Neural-network predictions for real and hypothetical materials (not calculations)

Compound; Symmetry; System; Method; Remark; Result
InGeSiAs; Cmce; -; ML-r2SCAN+rVV10; -; hole mass 0.297 m_e
Cu2Al2Te3Se; C2; Be atom occupying an Al lattice site; ML-r2SCAN+rVV10 with HSE06 band edges; further charges may be stable; transition level above valence band (0/-1) 0.05 eV
Mg2Zr6Mn3Zn; Im-3m; (310) surface; ML-RPBE; -; adsorption energy of H by RPBE -0.80 eV
trirutile ZnSb2O6(100) with a MAX-phase Ti2AlN(0001) overlayer; -; -; ML-r2SCAN+rVV10 with HSE06 band edges; this method failed a lab check; electron barrier -0.58 eV
Na5RhO4; C2/m; -; ML-r2SCAN+U; -; electron effective mass 17.8 m_e
PbTi2S6; Pbcn; -; ML-HSE06 with spin-orbit coupling; -; estimated band gap 1.00 eV
BaYMgNbO6; P1; -; ML-HSE; -; estimated band gap 5.05 eV
glassy Zr14.2Al11.6Hf6Y5.6O55N7.5; -; -; ML-r2SCAN+rVV10; a learned potential made the glass; formation energy -3.32 eV/atom
SrPdSn6; I4mm; Pd vacancy diffusion, path: the easiest; ML-r2SCAN on a learned potential's paths; -; migration barrier 1.33 eV
glassy silicon boron bismuth oxide (Si0.58B0.27Bi0.15O1.79); -; -; ML-r²SCAN; a learned potential made the glass; static dielectric constant 5.48
Sc2SnBi9; Cmcm; -; ML-r²SCAN; -; resistivity at 300 K 77 μΩ cm
LaGaO3; Pnma; La vacancy diffusion, ion charge: 3, path: the easiest; ML-HSE06 on a learned potential's paths; -; migration barrier 3.52 eV